# Predictions of a model fitted to DFT for known or invented materials (not calculations)

## Pd2Ag14Al16MgBa7 in P4/mmm
ML-r2SCAN meta-GGA results
DFT+SOC formation energy: -0.29 eV per atom

## InMgPSe in R3m, vacant Se site (Va_Se), in the growth that favours it most
ML-r2SCAN+rVV10 with HSE06 band edges results
remark: further charges may be stable
defect formation energy ΔHD,q (q = 0, EF = EV): 1.64 eV

## Co7In5Al35Ti2Mg7 in P-3m1
ML-r2SCAN meta-GGA results
bulk modulus −V(∂P/∂V): 86 GPa

## copper silver beryllium oxide (Cu2AgBeO5) in P21/m
ML-r2SCAN+rVV10 results
cohesion energy: 4.34 eV per atom

## scandium cobalt silicide (ScCo6Si4) in P-6m2
ML-r2SCAN meta-GGA results
μ_0M_s: 0.011 T

## strontium chromium tin sulfide (SrCr2SnS4) in I4/mcm
ML-r2SCAN+rVV10 results
wavelength of the reflectance dip: 526 nm

## Hf-Pd-Zn compound HfPd6Zn5 in Cmmm
ML-r2SCAN meta-GGA results
DOS at the Fermi level (SOC included): 0.259 per eV per atom

## ScBi(InO3)2 in R-3
ML-r2SCAN meta-GGA results
electron effective mass along c: 0.69 m₀

## gadolinium oxide (Gd3O4) in Pnma
ML-r2SCAN+rVV10 results
min(E_non-FM) − EFM: -14 meV per magnetic atom

## Bi3ScCa4Li4S12 in P-1
ML-r2SCAN meta-GGA results
birefringence Δn: 0.209

## AlSiPdPtAu7 in P2/c
ML-r2SCAN meta-GGA results
elastic stiffness C66: 33.1 GPa

## Au2Cu2O5 in P42/m, at 300 K
ML-r2SCAN meta-GGA results
lattice thermal conductivity along the c axis: 25.0 W/mK

## indium hafnium selenide (InHfSe3) in R-3
ML-r2SCAN meta-GGA results
volume per atom: 27.4 A^3/atom

## P21/m molybdenum ditelluride (001) covered by Fm-3m vanadium nitride (100)
ML-r2SCAN+rVV10 results
minimum atom–atom distance between film and substrate: 2.94 Å

## copper manganese chromium sulfide (CuMnCr4S8) in F-43m
ML-r2SCAN meta-GGA results
spin polarization P of the electric current: 100 %

## Ti20Si5B32 in P-62m
ML-r2SCAN meta-GGA results
D_calc: 4.42 g/cm^3

## Fe(SO4)(OH) in Pmm2
ML-r2SCAN+U shifted to the HSE06 gap results
refractive index extrapolated to infinite wavelength: 1.81

## nickel rhodium arsenide (NiRhAs) in R-3
ML-r2SCAN meta-GGA results
hyperbolic spectral bandwidth Δ(ħω): 0.000 eV

## Sn5Cu7 in Cmmm
ML-r2SCAN meta-GGA results
unsigned degree of spin polarisation at EF: 3.3 %

## R-3m calcium cyanamide (01-12)/P3221 silica(01-11), lattice match 4
ML-r2SCAN+rVV10 with HSE06 band edges results
Ec(CaCN2) - Ec(SiO2): -0.46 eV

## beryllium gallium oxide (Be2Ga2O5) in I-42m
ML-r2SCAN shifted to the HSE06 gap results
threshold energy for direct absorption of 10 per micrometer: 6.20 eV

## P-3m1 Sm2O2Se(01-11) covered by Pm-3m PrCd(110), lattice match 2
ML-r2SCAN+rVV10 results
minimum atom–atom distance between film and substrate: 2.38 Å

## MgZn2Al in P4mm
ML-r2SCAN meta-GGA results
minimum plasma frequency: 8.02 eV

## Th-Ga-Rh compound Th2GaRh2 in Cmce, (010) facet
ML-r2SCAN meta-GGA results
average surface stress (fxx + fyy)/2 (positive in tension): 1.56 N/m

## YBiB2O6 in R-3
ML-HSE06 hybrid DFT results
n: 1.92

## Hf-V-Ni-Au compound Hf14V8Ni5Au7 in P-421m
ML-r2SCAN meta-GGA results
volume dependence of the magnetic moment, ∂ln m/∂ln V: 2.73

## potassium scandium tin fluoride (KScSn2F8) in P-1
ML-r2SCAN shifted to the HSE06 gap results
refractive-index anisotropy at 589 nm: 0.080

## Sn4In3TlP4Se16 in Pna21
ML-r2SCAN+rVV10 results
E(VB) − E(VB−1): 0.002 eV

## scandium titanium iridium phosphide (Sc2TiIr3P4) in P-4m2
ML-r2SCAN meta-GGA results
αs (opaque sample): 48.8 %

## titanium(IV) oxide (TiO2) in Pbca, neutral vacant O site (Va_O), O-rich
ML-r2SCAN meta-GGA results
change in net magnetisation: 0.02 μ_B

## ytterbium titanium vanadium telluride (Yb2Ti3VTe13) in Cmcm
ML-r2SCAN+rVV10 results
cohesion energy: 3.83 eV per atom

## amorphous Si25P5Se70
ML-r2SCAN+rVV10 results
remark: a learned potential made the glass
average coordination number: 2.5